Approximate values: calculated results with some random noise added.

Density functional theory with approximate r²SCAN+rVV10 puts the unrelaxed work of separation for monolayer ZrNCl on Sc(0001) (remark: the sheet didn't stay whole) at 2.22 J/m².
Approximate r²SCAN (VASP, relaxed, datasets: semicore) shift of the electron barrier for S substituting for Ge in the amorphous Ti₀.₆₂(Si,Ge)0.38 contact film on Si₀.₅Ge₀.₅ (site 8, 9 Ti neighbors, sample 3): -0.15 eV.
Density functional theory with approximate HSE puts the binding energy (positive if they attract) (between neutral defects) for a defect pair of interstitial hydrogen and interstitial hydrogen in 2H-molybdenum disulphide (No. 194) at 1.94 eV.
Approximate r²SCAN+rVV10 with HSE06 band edges puts the electron barrier for a TiSi₂(010) [Cmcm] contact on MnS(100) (remark: this method failed a lab check: a barrier's change between two metals on one substrate) at about 1.3 eV.
Approximate r²SCAN puts the shift of the band offsets (GaAs less Ge) for Sn in place of Ge at the interface of GaAs on Ge(110) (1.46×10¹⁴ per cm²) at about 0.01 eV.
Checked the approximate r²SCAN solute-vacancy binding energy (positive if they attract) for migration of the Au_W–V_W pair in bcc tungsten and got 0.87 eV.
Approximate r²SCAN | a defect pair of an oxygen self-interstitial and a hafnium dopant on a lanthanum site in hexagonal lanthana | transition level above valence band (+2/+1) | about 0.6 eV
Within approximate HSE, the binding energy (positive if they attract) (between neutral defects) for a defect pair of a sodium dopant on a cadmium site and an indium dopant on a cadmium site in sphalerite-type cadmium telluride comes to about 1.62 eV.
With the approximate r²SCAN functional, the transition level above valence band (0/-1) for a defect pair of a sulfur vacancy and a sulfur vacancy in 2H-tungsten disulfide works out to 0.8 eV.
At the approximate PBE0 level, the metastable transition level above valence band (+1/0) for F on O's site next to F on O's site in MgO (Fm-3m) is about 5.98 eV.
Within the approximate r²SCAN+rVV10 with HSE06 band edges approximation, the conduction offset (film less substrate) for InSb(100) deposited on FeF₂(001) takes the value -2.82 eV.
Method: approximate HSE06 with spin–orbit coupling; property: shift of the electron barrier; structure: Al for Si in plane 1 (site 2, with 3 Ti and 4 Si as neighbours) at a contact of amorphous Ti0.62Si0.38 on Si, sample 2; value: 0.2 eV.
Based on approximate r²SCAN, the energy relative to the main interface site (in place of Ga, in the first atomic layer of GaAs) for scandium sitting on gallium or indium sites where the In₀.₂₅Ga₀.₇₅As layer meets the underlying GaAs(001) (1.56·10¹⁴ at./cm²) is estimated at about 0.18 eV.
The approximate r²SCAN data give the segregation energy (from the interior of GaAs) for substitutional Se on the As site at the In₀.₂₅Ga₀.₇₅As/GaAs(001) interface (0.78·10¹⁴ at./cm²) as -0.12 eV.
